Surrogate-model predictions

## bixbyite In2O3, complex of substitutional Mo on the In sublattice and a Cr interstitial
ML-predicted HSE06 results
remark: shallow levels aren't counted
+2/+1 thermodynamic level (from VBM): 2.18 eV

## polar orthorhombic HfO2, interstitially diffusing N carrying total charge +3
ML-r2SCAN results
migration enthalpy: 0.9 eV

## beta-Si3N4 (P63/m), C_Si substitution paired with Zr at a Si site
ML-estimated HSE06 results
defect-pair binding energy for C_Si(-2) + Zr_Si(-1) → C_Si–Zr_Si(-3): 1.38 eV

## ceria (CeO2) (Fm-3m), Sr_Ce substitutional defect as a nearest neighbour of the Mn_i defect
ML-HSE06 results
reaction energy gain for Sr_Ce(0) + Mn_i(+4) → Sr_Ce–Mn_i(+4): 1.76 eV

## germanium, nearest-neighbor pair of a Na atom at an interstitial site and B replacing a Ge atom
surrogate HSE06 results
complex binding energy with E_F at the valence band's top: 0.26 eV

## monoclinic Ga2O3, complex of Mo at a Ga site and an extra, interstitial O atom
estimated HSE06 results
reaction energy gain for Mo_Ga(+2) + O_i(0) → Mo_Ga–O_i(+2): 0.27 eV

## Cu2O, diffusing Sb interstitials with charge +5, cuprite
estimated HSE06 results
migration barrier: 1.53 eV

## tetragonal SrTiO3 (I4/mcm), complex of N substituting for O and Zn on the Sr sublattice at nearest-neighbour separation
ML-estimated HSE06 results
binding energy with the Fermi level at the host's own trapped hole's level: 1.05 eV